Ba2HgTaO6 (space group Fm-3m) was studied in ML-r2SCAN, where its C12 equals 91 GPa. Within ML-r2SCAN, Ag2InSn (space group Amm2) is found to have a C12 of 59 GPa.